Calculated results with some random noise added

Compound & Space group & Case & Method & Remark & Result \\
\hline
carbon (C) & Fd$\bar{3}$m, no. 227 & O–Be complex (O$_{C}$–Be$_{C}$) & approximate HSE & - & binding energy of the complex (isolated defects minus complex) for Be$_{C}$ (q = 0) + O$_{C}$ (q = +1) -> (Be$_{C}$–O$_{C}$) (q = +1) 4.46 eV \\
ordered Hf$_{0.5}$Zr$_{0.5}$O$_{2}$ & Pc, no. 7 & Ti–Sr complex (Ti$_{Hf}$–Sr$_{Hf}$), alloy in an ordered configuration & approximate HSE & - & binding energy of the complex (isolated defects minus complex) for Sr$_{Hf}$ (q = -2) + Ti$_{Hf}$ (q = -2) -> (Sr$_{Hf}$–Ti$_{Hf}$) (q = -4) -0.2 eV \\
silicon (Si) & - & Ni–P complex (Ni$_{i}$–P$_{Si}$) & approximate HSE & - & binding energy of the complex (isolated defects minus complex) for P$_{Si}$ (q = +1) + Ni$_{i}$ (q = 0) -> (P$_{Si}$–Ni$_{i}$) (q = +1) 0.02 eV \\
quartz (silica) & P3$_{2}$21, no. 154 & Li–C complex (Li$_{i}$–C$_{O}$) & approximate HSE & - & binding energy of the complex (isolated defects minus complex) for neutral defects 4.45 eV \\
baddeleyite-type hafnium oxide & - & H–H complex (H$_{i}$–H$_{i}$) & approximate HSE & - & binding energy of the complex (isolated defects minus complex) for neutral defects 4.05 eV \\
3C-silicon carbide & - & P–O complex (P$_{Si}$–O$_{C}$) & approximate HSE & - & binding energy of the complex (isolated defects minus complex) for O$_{C}$ (q = +1) + P$_{Si}$ (q = +1) -> (O$_{C}$–P$_{Si}$) (q = +2) 0.05 eV \\
2H-tungsten disulfide & P6$_{3}$/mmc, no. 194 & H–C complex (H$_{i}$–C$_{S}$) & approximate HSE & - & binding energy of the complex (isolated defects minus complex) for C$_{S}$ (q = -1) + H$_{i}$ (q = 0) -> (C$_{S}$–H$_{i}$) (q = -1) 3.59 eV \\
gallium nitride (GaN) & - & Be–Ca complex (Be$_{i}$–Ca$_{Ga}$) & approximate HSE & - & binding energy of the complex (isolated defects minus complex) for E$_{F}$ at midgap 1.84 eV \\
hexagonal germanium dioxide & - & P–Al complex (P$_{Ge}$–Al$_{Ge}$) & approximate HSE & - & binding energy of the complex (isolated defects minus complex) for neutral defects 4.81 eV \\
gallium arsenide (GaAs) & - & Te–B complex (Te$_{As}$–B$_{Ga}$) & approximate HSE & - & binding energy of the complex (isolated defects minus complex) for neutral defects -0.02 eV \\
beta-Ga2O3 & C2/m & C on O's site next to Si on Ga's site & approximate HSE & C_O–Si_Ga(+5) may not be converged & binding energy of the complex (isolated defects minus complex) for C$_{O}$ (q = +4) + Si$_{Ga}$ (q = +1) -> (C$_{O}$–Si$_{Ga}$) (q = +5) -1.1 eV \\
indium phosphide (InP) & - & Si–Se complex (Si$_{In}$–Se$_{P}$) & approximate HSE & - & binding energy of the complex (isolated defects minus complex) for neutral defects -0.7 eV \\